amorphous Cu35Si31Hf19Ta15 oxide
functional: ML-r2SCAN+rVV10
remark: a learned potential made the glass
density: 5.72 g/cm³

amorphous Sr0.15Si0.14Sb0.07Se0.64
functional: ML-r2SCAN+rVV10
remark: a learned potential made the glass
density: 4.23 g/cm³

amorphous MgZrOxNy (Mg:Zr = 84:16, O:N = 90:10)
functional: ML-r2SCAN+rVV10
remark: a learned potential made the glass
density: 3.47 g/cm³

amorphous GeSiOxNy (Ge:Si = 77:23, O:N = 50:50)
functional: ML-r2SCAN+rVV10
remark: a learned potential made the glass
density: 4.16 g/cm³

amorphous Hf41Al31Zr28 oxide
functional: ML-r2SCAN+rVV10
remark: a learned potential made the glass
density: 6.73 g/cm³

amorphous LaHfOxNy (La:Hf = 56:44, O:N = 72:28)
functional: ML-r2SCAN+rVV10
remark: a learned potential made the glass
density: 7.58 g/cm³

amorphous Fe37Hf33Ta30 oxide
functional: ML-r2SCAN+rVV10
remark: a learned potential made the glass
density: 7.68 g/cm³

amorphous Ca83P12Y5
functional: ML-DFT (r2SCAN)
remark: a learned potential made the glass
density: 2.05 g/cm³

amorphous Zr37Ta24Mg23Y16 oxide
functional: ML-r2SCAN+rVV10
remark: a learned potential made the glass
density: 5.92 g/cm³

Co0.36Ta0.2Fe0.2B0.24 glass
functional: ML-DFT (r2SCAN)
remark: a learned potential made the glass
density: 10.73 g/cm³

amorphous La46Ta31Al23 oxide
functional: ML-r2SCAN+rVV10
remark: a learned potential made the glass
density: 6.44 g/cm³

amorphous Ta0.33Nb0.29Sr0.2La0.18O2.02
functional: ML-r2SCAN+rVV10
remark: a learned potential made the glass
density: 6.05 g/cm³

amorphous Si0.96Al0.04O1.98
functional: ML-r2SCAN+rVV10
remark: a learned potential made the glass
density: 2.22 g/cm³

amorphous Ti0.28As0.2Se0.52
functional: ML-r2SCAN+rVV10
remark: a learned potential made the glass
density: 4.48 g/cm³

amorphous In0.45Si0.36Ge0.19O1.775
functional: ML-r2SCAN+rVV10
remark: a learned potential made the glass
density: 4.69 g/cm³

amorphous Zr0.39Al0.36Si0.25O1.82
functional: ML-r2SCAN+rVV10
remark: a learned potential made the glass
density: 3.89 g/cm³

amorphous Sn0.37Ga0.35Si0.28O1.825
functional: ML-r2SCAN+rVV10
remark: a learned potential made the glass
density: 4.85 g/cm³

amorphous Si0.63Bi0.21Hf0.16O1.895
functional: ML-r2SCAN+rVV10
remark: a learned potential made the glass
density: 4.66 g/cm³

amorphous Ge0.37Sb0.21Te0.42
functional: ML-r2SCAN+rVV10
remark: a learned potential made the glass
density: 5.66 g/cm³

non-crystalline AgSbTe (atomic ratio Ag:Sb:Te = 22:4:74)
functional: ML-r2SCAN+rVV10
remark: a learned potential made the glass
density: 6.61 g/cm³

amorphous In49Sn27Zn13Al11 oxide
functional: ML-r2SCAN+rVV10
remark: a learned potential made the glass
density: 6.35 g/cm³

Co0.45Hf0.28Fe0.27 glass
functional: ML-DFT (r2SCAN)
remark: a learned potential made the glass
density: 10.97 g/cm³

amorphous Zr0.55Ge0.45O2
functional: ML-r2SCAN+rVV10
remark: a learned potential made the glass
density: 4.90 g/cm³

amorphous Al0.58Zr0.19Ta0.13Sc0.1O1.725
functional: ML-r2SCAN+rVV10
remark: a learned potential made the glass
density: 4.65 g/cm³

amorphous In40Hf39Ir21 oxide
functional: ML-r2SCAN+rVV10
remark: a learned potential made the glass
density: 8.27 g/cm³

amorphous In0.22Ge0.3S0.48
functional: ML-r2SCAN+rVV10
remark: a learned potential made the glass
density: 4.36 g/cm³

amorphous Zn66Hf25Sn9 oxide
functional: ML-r2SCAN+rVV10
remark: a learned potential made the glass
density: 6.95 g/cm³

Ni0.53Co0.35Ta0.12 glass
functional: ML-DFT (r2SCAN)
remark: a learned potential made the glass
density: 10.58 g/cm³

amorphous Sn0.3Zr0.29P0.25S0.16
functional: ML-r2SCAN+rVV10
remark: a learned potential made the glass
density: 5.48 g/cm³

amorphous W0.43Ge0.39Al0.1La0.08O2.34
functional: ML-r2SCAN+rVV10
remark: a learned potential made the glass
density: 4.81 g/cm³

amorphous Zn0.4Sn0.22Si0.21In0.17O1.515
functional: ML-r2SCAN+rVV10
remark: a learned potential made the glass
density: 5.38 g/cm³

amorphous Nb0.72Ga0.03Se0.25
functional: ML-r2SCAN+rVV10
remark: a learned potential made the glass
density: 7.58 g/cm³